Learned estimates of DFT results for materials that may not exist

Calculations on the trigonal silica(01-11)/tetragonal La2Pd2O5(110) heterojunction with ML-r2SCAN+rVV10 with HSE06 band edges yield a valence band step from La2Pd2O5 to SiO2 of -2.99 eV.

Calculations on amorphous Nb50S32Te18 with ML-r2SCAN+rVV10 (remark: a learned potential made the glass) yield an elastic modulus (E) of 79 GPa.

With ML-r²SCAN, we obtain for the Ba8Pb2Hf3Sb3O24 (10-17) surface (space group #146) a γ_surf of 0.92 J m-2.

With ML-r²SCAN, we obtain for the CoAl24B7N32 (01-1) surface (space group #1) an IP of 4.87 eV.

Calculations on the trigonal magnesium chloride (0001)/cubic strontium titanate (110) heterojunction with ML-r2SCAN+rVV10 with HSE06 band edges yield a valence band step from SrTiO3 to MgCl2 of -1.94 eV.

With ML-r2SCAN+rVV10 with HSE06 band edges, we obtain for I4/mmm TiAl3(001) on Fm-3m HfO2(111) (remark: this method failed a lab check) an n-type SBH of 1.36 eV.

Calculations on Mg2Al6VFe2O15 (space group Cm) with ML-HSE06 yield an ε_∞ of 3.45.

With ML-r2SCAN+U, we obtain for MgTaO4 (space group #14) a hole eff. mass of 2.77 mₑ.

Calculations on the AlAs1−xSbx (x = 0.5)/In0.5Al0.125Ga0.375As heterojunction on InP(001) with ML-HSE06 + SOC (remark: this method failed a lab check) yield a valence band step from In0.5Al0.125Ga0.375As to AlAs0.5Sb0.5 of 0.03 eV.

With ML-r2SCAN+rVV10 with HSE06 band edges, we obtain for the interface between nickel monoaluminide (110) and barium tungstate (001) an n-type SBH of 1.81 eV.

With ML-r²SCAN, we obtain for the Ba2Ga3Ge (012) surface (space group #69) a work function φ of 3.09 eV.

Calculations on a dilute Ni solute in Ru (space group Fm-3m) with ML-r²SCAN yield an impurity solution energy relative to its pure element of 0.38 eV.

With ML-r²SCAN, we obtain for SrBi2O3(TeO3) (space group #146) (remark: without LO-TO splitting) an ω_max(Γ) of 678 cm⁻¹.

Calculations on the Ti3Se4 (100) surface (space group #227) with ML-r2SCAN+rVV10 yield a γ_surf of 0.57 J m-2.

Calculations on Pn-3m SiC2N4(111) on Fm-3m Ar(111) with ML-r2SCAN+rVV10 with HSE06 band edges yield a valence band step from Ar to SiC2N4 of 4.41 eV.

Calculations on Pd in W at 650 K with ML-r²SCAN yield a free energy change per solute atom on segregation from the bulk to grain boundaries of -1.50 eV.

With ML-r²SCAN, we obtain for Ir and Y on each other's sites in Ba3YIr2O9 (space group P63/mmc) (charge: 0) a total energy change on exchanging the positions of two nearby atoms of 2.89 eV.

With ML-r2SCAN+U, we obtain for Ga2GeO5 (space group #141) a bulk modulus of 177 GPa.

Calculations on the Sr4TiO3 (101) surface (space group #11) with ML-RPBE yield an oxygen adsorption energy calculated with the RPBE functional of -2.73 eV.

With ML-r2SCAN+U, we obtain for Cu3CoRh2O6 (space group #164) a CBM effective mass of 1.02 mₑ.

With ML-r2SCAN+rVV10, we obtain for Fm-3m HfN(100) on Fd-3m Ti2C(100) (remark: this method failed a lab check) an ideal work of separation of 3.79 J m-2.

With ML-r2SCAN+U, we obtain for GaRbMoF6 (space group #149) (at 300 K) a lattice contribution to thermal conductivity in the isotopically pure limit of 0.89 W/(m K).

Calculations on monolayer hafnium disulfide/AuIn2(111) with ML-r2SCAN+rVV10 yield an unrelaxed interfacial cleavage energy of 0.50 J m-2.

With ML-r2SCAN+rVV10, we obtain for the (101) surface of PtBr2 (space group Pnnm) (from the bulk band edges) an IP of 6.17 eV.

With ML-r²SCAN, we obtain for the YRhCu4 (110) surface (space group #216) a γ_surf of 1.68 J m-2.

With ML-r2SCAN with hybrid band edges, we obtain for Ta0.9B0.1O2.4/gallium nitride (remark: a learned potential made the glass; this method failed a lab check) a conduction band discontinuity (barrier for electrons) of 1.28 eV.

Calculations on a dilute Pd solute in zirconium (space group #194) with ML-r²SCAN yield an impurity solution energy relative to its pure element of -0.47 eV.

With ML-r²SCAN, we obtain for the Sb4B6O15 (001) surface (space group #15) an IP of 6.09 eV.

With ML-r²SCAN, we obtain for FePt on Si(111), with segregated N an interfacial energy σ of -0.24 J m-2.

Calculations on monolayer tin monosulfide/chromium(110) with ML-r2SCAN+rVV10 with HSE06 band edges (remark: this method failed a lab check) yield an n-type SBH of 0.96 eV.

Calculations on CaZnAl2 (space group Cmcm) with ML-r²SCAN yield a G of 40.2 GPa.

Calculations on the interface between antimony(0001) and Mo-terminated dimolybdenum boride (001) with ML-r2SCAN+rVV10 (remark: this method failed a lab check) yield an ideal work of separation of 2.26 J m-2.